ML-r2SCAN with hybrid band edges predicts that a film of a-Sn₀.₇Nb₀.₃O₂.₁₅ on 4H-SiC (remark: a learned potential made the glass; this method failed a lab check) has a barrier height for electrons going from the semiconductor to the insulator of -1.08 eV.
ML-r2SCAN with hybrid band edges gives amorphous Lu2Zn2O5 on GaN (remark: a learned potential made the glass; this method failed a lab check) a barrier height for electrons going from the semiconductor to the insulator of 0.31 eV.
ML-r2SCAN with hybrid band edges predicts that a film of a-Hf₀.₇Sc₀.₃O₁.₁₃N₀.₄₈ on single-layer molybdenum disulfide (remark: a learned potential made the glass; this method failed a lab check) has a barrier height for electrons going from the semiconductor to the insulator of 2.04 eV.
ML-r2SCAN with hybrid band edges predicts that a film of a-Al₀.₅Pr₀.₅O₁.₂₉N₀.₁₄ on 4H-SiC (remark: a learned potential made the glass; this method failed a lab check; 4f levels left out) has a barrier height for electrons going from the semiconductor to the insulator of 0.61 eV.
ML-r2SCAN with hybrid band edges gives amorphous Zr0.7Sc0.3O1.85 on GaN (remark: a learned potential made the glass; this method failed a lab check) a barrier height for electrons going from the semiconductor to the insulator of 1.43 eV.
ML-r2SCAN with hybrid band edges gives a film of a-Si₀.₆Ga₀.₄O₁.₈ on gallium arsenide (remark: a learned potential made the glass; this method failed a lab check) a barrier height for electrons going from the semiconductor to the insulator of 1.93 eV.
ML-r2SCAN with hybrid band edges gives a film of a-Al₀.₈Ti₀.₂O₁.₆ on 4H-SiC (remark: a learned potential made the glass; this method failed a lab check) a barrier height for electrons going from the semiconductor to the insulator of 0.50 eV.
ML-r2SCAN with hybrid band edges gives amorphous Al0.5Ga0.5O0.91N0.39 on monolayer WSe2 (remark: a learned potential made the glass; this method failed a lab check) a barrier height for electrons going from the semiconductor to the insulator of 0.22 eV.
ML-r2SCAN with hybrid band edges gives amorphous Ge0.9Ni0.1O1.9 on 4H-SiC (remark: a learned potential made the glass; this method failed a lab check) a barrier height for electrons going from the semiconductor to the insulator of 0.00 eV.
ML-r2SCAN with hybrid band edges gives a film of a-CaMgS₂ on single-layer molybdenum disulfide (remark: a learned potential made the glass; this method failed a lab check) a barrier height for electrons going from the semiconductor to the insulator of 2.62 eV.
ML-r2SCAN with hybrid band edges predicts that a film of a-P₀.₈Sc₀.₂O₂.₃ on SiGe₃ (remark: a learned potential made the glass; this method failed a lab check) has a barrier height for electrons going from the semiconductor to the insulator of 4.22 eV.
ML-r2SCAN with hybrid band edges gives a film of a-La₀.₅B₀.₅O₀.₉₁N₀.₃₉ on InGaAs₂ (remark: a learned potential made the glass; this method failed a lab check) a barrier height for electrons going from the semiconductor to the insulator of 2.82 eV.